CoTaSe2 (P21/c) was studied in ML-r²SCAN+rVV10, where its ΔEf equals -0.61 eV/atom.
Within ML-r²SCAN+rVV10, the (001) surface plane of Ag2CeBa2Se5 (C2/m) is found to have an E_vac − E_VBM of 5.04 eV.